CdSiTe3 in P-31m, No. 162; ML-r2SCAN+D3; predicted energy band gap 0.38 eV
defect chalcopyrite HgAl2S4; ML-r2SCAN+rVV10; predicted energy band gap 2.53 eV
Fe2TiGe in Fm-3m, No. 225; ML-r2SCAN, quasi-harmonic to first order; direction-averaged linear expansion coefficient αL(300 K) computed with the r2SCAN functional 7.6 10⁻⁶/K
tantalum hemicarbide in P-3m1, No. 164; ML-DFT (r2SCAN); average linear thermal expansivity at T = 300 K 4.4 10⁻⁶/K
ZnCd2S3 in Cmc21, No. 36, (1 0 0) face; ML-r2SCAN+rVV10; E_surf 0.54 J/m^2
Sc3Al in Pm-3m, No. 221, (1 1 1) face; ML-DFT (r2SCAN); CO adsorption energy (r2SCAN) -3.16 eV
Pnnm CaCl2(010) deposited on I-42d SiO2(001); ML-r2SCAN+rVV10 (remark: this method failed a lab check); interface separation energy 1.60 J/m^2
junction between AlSb and AlAs0.9375Sb0.0625, (001) orientation, at the in-plane lattice constant of GaSb; ML-HSE06 with spin–orbit coupling (remark: this method failed a lab check); hole barrier from AlSb into AlAs0.9375Sb0.0625 0.34 eV
La2PdPtCu in Cc, No. 9; ML-DFT (r2SCAN); shear modulus 19.5 GPa
amorphous Se58Mg28Sn14; ML-r2SCAN with HSE06's shift (remark: a learned potential made the glass; this method failed a lab check); predicted E_Tauc 1.78 eV
Ba4SeSF4 in P21/c; ML-r2SCAN+rVV10; effective mass of a hole (m*h) 2.45 m0
Fm-3m CsF(100) on C2/c GdNbO4(110); ML-r2SCAN+rVV10 with HSE06 band edges (remark: 4f levels left out); hole barrier from CsF into GdNbO4 -1.83 eV
C4H12AlF5N10 in C2/c, No. 15; ML-r2SCAN+rVV10; K0 28.5 GPa
amorphous S47Zr31Te22; ML-r2SCAN with HSE06's shift (remark: a learned potential made the glass; this method failed a lab check); predicted E_Tauc 1.60 eV
CsMgH2Br8 in C2/m, No. 12; ML-r2SCAN+rVV10; E_f -0.78 eV/atom
Pnma PtSi(100)/Fm-3m SrO(100) contact, coincidence cell 2; ML-r2SCAN+rVV10 with HSE06 band edges (remark: this method failed a lab check); n-type barrier height 1.33 eV